| Compound | Space group | Case | Functional | Meta-GGA (r2SCAN) adsorption energy for *H [eV] |
|---|---|---|---|---|
| tetragonal YIr₂Cu | P4/mmm | (111) surface plane | ML-r2SCAN meta-GGA | -1.0 |